Output of a DFT surrogate for real and hypothetical materials (not first-principles results):

Ge14As21Sb24Se41 glass (at.%) by ML-r²SCAN with HSE06's shift (remark: a learned potential made the glass; this method failed a lab check) -> predicted optical band gap (Tauc) 0.95 eV
Cd(0001) deposited on YVO4(100) by ML-r²SCAN+rVV10 with HSE06 band edges -> n-type barrier height 0.25 eV
Ge14As22Sb19Te36Se9 glass (at.%) by ML-r²SCAN+D3 (remark: a learned potential made the glass) -> predicted band gap excluding tail states 1.08 eV
a-Si0.8Ta0.2O2.1 on top of Ga2AsP by ML-r²SCAN with hybrid band edges (remark: a learned potential made the glass; this method failed a lab check) -> conduction-band offset ΔEc (Si0.8Ta0.2O2.1 relative to Ga2AsP) 2.24 eV
Pd5Te4 (I4/m) by ML-r2SCAN -> unscreened plasma frequency 3.87 eV
(SiO2)0.777(MgO)0.16(La2O3)0.064 glass by an ML model of a learned potential -> mass per unit volume 2.84 g cm⁻³
BaPdTeO6 (P-31c) by ML-HSE06 -> predicted band gap 3.52 eV
Pd5Mn7 (I4mm), neutral Pd vacancy, Pd-rich by ML-r2SCAN -> formation energy E_f 1.82 eV
a-YBO3 on top of 4H-SiC by ML-r²SCAN with hybrid band edges (remark: a learned potential made the glass; this method failed a lab check) -> conduction-band offset ΔEc (YBO3 relative to 4H-SiC) 1.34 eV
As2Pd8Zn(10-18) surface (P-3m1) by ML-r2SCAN -> surface energy σ 1.26 J/m^2
Fm-3m K2S(110) on F-43m ZnSe(111)B, fit 2 by ML-r²SCAN+rVV10 (remark: this method failed a lab check) -> separation work 0.84 J/m^2
Ba3HfS5 (I4/mcm) by ML-HSE06 -> electronic dielectric constant 5.03